ML-r2SCAN+rVV10 gives amorphous Sn82Hf18 oxide (remark: a learned potential made the glass) a formation energy of -2.1 eV/atom.